compound	space group	system	functional	remark	result
monoclinic Y₂Ag₇Al₃	P2/m, monoclinic	-	ML-r2SCAN	-	plasma frequency 4.78 eV
orthorhombic Ca₂Te₇Pb₅	Ama2, orthorhombic	-	ML-PBEsol	-	rigidity modulus 19.6 GPa
P63/mmc V2AlC(0001) on P-3m1 Zn3Sb2(0001)	-	-	ML-r2SCAN+rVV10 with HSE06 band edges	this method failed a lab check	n-type Schottky barrier height -0.09 eV
crystalline TiVC₂ electrode on a-Al₂O₃	-	-	ML-r2SCAN	a learned potential made the glass	rigid work of separation 0.98 J/m2
Rb4KCl5	Pmma	-	ML-HSE06	-	predicted electronic band gap 6.24 eV
tetragonal Li₇O₂Br₃	I4/mmm, tetragonal	-	ML-r2SCAN	-	static relative permittivity 11.9
monoclinic La₂RhPdZn	P2₁/m, monoclinic	-	ML-r2SCAN	-	plasma frequency 2.83 eV
GaN–a-Mg₀.₉Ba₀.₁O interface	-	-	ML-r2SCAN with hybrid band edges	a learned potential made the glass; this method failed a lab check	conduction-edge offset (barrier for electrons) 1.12 eV
rhombohedral Rh₃B₂S₂	R-3m, rhombohedral	-	ML-r2SCAN	-	predicted electronic band gap 0.00 eV
Be3Sc on amorphous HfO2	-	-	ML-r2SCAN	a learned potential made the glass; this method failed a lab check	effective metal work function 3.39 eV
wurtz-stannite Cu₂CdSiSe₄ (010)/hexagonal AgCoO₂ (0001) heterointerface	-	-	ML-r2SCAN+rVV10 with HSE06 band edges	-	valence band lineup (Cu₂CdSiSe₄ measured from AgCoO₂) -0.19 eV
rhombohedral Sr₉Pb₃Ir₈O₃₆	R32, rhombohedral	-	ML-HSE06	-	predicted electronic band gap 0.84 eV
hexagonal CuTa₃O₈	P-62m, hexagonal	temp. 300 K	ML-r2SCAN	-	lattice thermal conductivity without isotope scattering 2.16 W/mK
orthorhombic Mo₂C (101) on rhombohedral NdAlO₃ (10-11)	-	-	ML-r2SCAN+rVV10 with HSE06 band edges	this method failed a lab check; 4f levels left out	n-type Schottky barrier height 1.61 eV
monoclinic Sr₆CdRu₂O₁₂	C2/m, monoclinic	-	ML-r2SCAN and HSE06	-	static relative permittivity 20.9
monoclinic Al₆Ga₃Sb₃P₇	C2/m, monoclinic	-	ML-r2SCAN	-	effective mass of holes 0.69 mₑ
Y2O2(SiN2)	P63/mmc	(0001) surface, from the bulk band edges	ML-r2SCAN	-	valence band maximum below the vacuum level 5.31 eV
GaN–a-Al₀.₈Sm₀.₂O₁.₀₉N₀.₂₇ interface	-	-	ML-r2SCAN with hybrid band edges	a learned potential made the glass; this method failed a lab check; 4f levels left out	conduction-edge offset (barrier for electrons) 1.90 eV
a-SiO₂/WO_x/a-HfO₂ (10.9×10¹⁴ W atoms/cm² in the interlayer)	-	-	ML-r2SCAN	a learned potential made the glass; this method failed a lab check; the HfO2 is largely crystalline	threshold voltage shift -0.222 V
single-layer PbI₂/graphite	-	-	ML-r2SCAN+rVV10 with HSE06 band edges	this method failed a lab check	n-type Schottky barrier height 0.23 eV
amorphous Sn38Si32Cu16In14 oxide	-	-	ML-r2SCAN with HSE06's shift	a learned potential made the glass; this method failed a lab check	predicted Eg (Tauc) 3.12 eV
Ga₀.₇₅In₀.₂₅As/InAs heterostructure, pseudomorphic on GaAs(001)	-	-	ML-HSE06 + SOC	this method failed a lab check	valence band lineup (In₀.₂₅Ga₀.₇₅As measured from InAs) -0.24 eV
tetragonal SrPt₂Ge₂	I4/mmm, tetragonal	(100) face	ML-r2SCAN	-	specific surface energy 0.76 J/m2
monoclinic Sr₃Zn₃C₆Se₂O₂₀	Cm, monoclinic	-	ML-r2SCAN+rVV10	-	effective mass of holes 6.5 mₑ
orthorhombic Cs₂AgAlAs₂	Ibam, orthorhombic	-	ML-r2SCAN+rVV10	-	effective mass of holes 0.59 mₑ
trigonal K₁₃Cu₁₅Te₁₄	P3, trigonal	-	ML-r2SCAN	-	static relative permittivity 10.3
ε-GaSe (0001)/wurtz-stannite AgCd₂GaS₄ (110) heterointerface, coincidence cell 2	-	-	ML-r2SCAN+rVV10 with HSE06 band edges	-	valence band lineup (GaSe measured from AgCd₂GaS₄) 0.83 eV
anti-bixbyite trimagnesium dinitride	-	carbon-for-nitrogen substitution (CN), at the chemical potential limit most favorable to the defect	ML-r2SCAN with HSE06 band edges	further charges may be stable	E_form (EF at midgap) 1.93 eV
orthorhombic K₁₀O₃Br₄	Fmm2, orthorhombic	-	ML-r2SCAN+rVV10	-	effective mass of electrons 0.43 mₑ
orthorhombic MnSnSb₂O₈	Cmmm, orthorhombic	(010) face	ML-r2SCAN	-	specific surface energy 0.74 J/m2
triclinic NaGeS₂	P-1, triclinic	(001) face	ML-r2SCAN+rVV10	-	valence band maximum below the vacuum level 4.85 eV
film of tetragonal ZrS (001) on hcp Er (0001)	-	-	ML-r2SCAN+rVV10	this method failed a lab check	work of separation per unit area 2.03 J/m2